{"compound": "Ni₂In₃/c-BN(110) Schottky junction", "method": "ML-DFT (r2SCAN)", "interfacial energy σ [J m-2]": 3.82}
{"compound": "amorphous hafnium oxide/Y₃Rh interface", "method": "ML-DFT (r2SCAN)", "remark": "a learned potential made the glass; this method failed a lab check", "effective work function (EWF) [eV]": 3.28}
{"compound": "IrGa/α-Ga₂O₃(112̄0) Schottky junction", "method": "ML-DFT (r2SCAN)", "interfacial energy σ [J m-2]": 0.98}
{"compound": "SrCaZnP₂", "space_group": "Cmc2₁", "system": "Sr-site La", "method": "ML-r2SCAN with HSE06 band edges", "remark": "further charges may be stable", "ε(0/+) − E_v [eV]": 1.03}
{"compound": "amorphous alumina/largely disordered ReTl interface, interfacial oxygen 7 nm⁻²", "method": "ML-DFT (r2SCAN)", "remark": "a learned potential made the glass; this method failed a lab check", "effective work function (EWF) [eV]": 4.94}
{"compound": "AgB9C", "space_group": "R-3m", "system": "(10-11) surface", "method": "ML-DFT (r2SCAN)", "surface energy γ [J m-2]": 2.41}
{"compound": "TiGe₂₃N₃₂", "space_group": "P4̄3m", "method": "ML-r2SCAN and HSE06", "static ε_r": 11.8}
{"compound": "BHTe", "space_group": "P2₁/m", "method": "ML-r2SCAN+rVV10", "effective mass of holes [m0]": 0.53}
{"compound": "amorphous Ga₁₀Sb₂₆Se₆₄", "method": "ML-DFT (r2SCAN)", "remark": "a learned potential made the glass", "zero-frequency dielectric constant": 23.2}
{"compound": "amorphous Hf44Si28Fe28 oxide", "method": "ML-DFT (r2SCAN)", "remark": "a learned potential made the glass", "zero-frequency dielectric constant": 12.3}
{"compound": "Mg₅In₂Sn", "space_group": "I4/mmm", "method": "ML-DFT (r2SCAN)", "estimated VBM–CBM gap [eV]": 0.00}
{"compound": "TiRhCuPt", "space_group": "Pmmm", "method": "ML-DFT (r2SCAN)", "G [GPa]": 103}
{"compound": "LaNiSb₂", "space_group": "R3", "method": "ML-DFT (r2SCAN)", "estimated VBM–CBM gap [eV]": 0.00}
{"compound": "NiZr on amorphous HfSiO4", "method": "ML-DFT (r2SCAN)", "remark": "a learned potential made the glass; this method failed a lab check", "effective work function (EWF) [eV]": 3.94}
{"compound": "InAl₂As₃(010) surface", "space_group": "Cc", "system": "from the bulk band edges", "method": "ML-hybrid DFT (HSE06)", "ionization potential [eV]": 5.62}
{"compound": "Cu₂MgSiSe₄", "space_group": "I4̄2m", "system": "evaluated at temperature T = 300 K", "method": "ML-r2SCAN+rVV10", "isotopically pure lattice thermal conductivity [W/m·K]": 4.5}
{"compound": "vanadium ditelluride–1L-ZrS₂ interface", "method": "ML-r2SCAN+rVV10", "rigid work of separation [J m-2]": 0.28}
{"compound": "amorphous Al₁₁B₂₄Zr₆₅", "method": "ML-DFT (r2SCAN)", "remark": "a learned potential made the glass; the modulus is about 15% above a fully relaxed glass's", "Young's modulus of elasticity [GPa]": 107}
{"compound": "copper(001)/strontium oxide (110) (rock salt structure) stack", "method": "ML-r2SCAN+rVV10 with HSE06 band edges", "Schottky barrier Φ_n [eV]": 1.71}
{"compound": "sodium peroxide (0001)/barium calcium tungstate (112)", "method": "ML-r2SCAN+rVV10", "remark": "this method failed a lab check", "ideal work of separation [J m-2]": 1.29}
{"compound": "C₂H₁₂Br₄CuN₂O", "space_group": "P2₁/m", "method": "ML-r2SCAN+rVV10", "effective mass of holes [m0]": 3.5}
{"compound": "Hf₃Nb₄Co₄SnO₂₄", "space_group": "C2/m", "method": "ML-r2SCAN+U", "estimated VBM–CBM gap [eV]": 2.11}
{"compound": "amorphous Si49Mg28Ti23 oxide", "method": "ML-r2SCAN+rVV10", "remark": "a learned potential made the glass", "Young's modulus of elasticity [GPa]": 89}
{"compound": "Rh", "space_group": "Fm-3m", "system": "dilute Ru solute", "method": "ML-DFT (r2SCAN)", "solution enthalpy referenced to the pure solute element [eV]": 0.11}